Surrogate-model predictions for materials that may not exist (not first-principles results).

| crystal | space group | case | theory | result |
|---|---|---|---|---|
| rhombohedral InS3Y(21-31) surface | R-3 | - | ML-r2SCAN meta-GGA | r²SCAN adsorption energy of COOH -0.4 eV |
| AgMgSb | F-43m | (211) surface | ML-RPBE | RPBE adsorption energy of H 0.2 eV |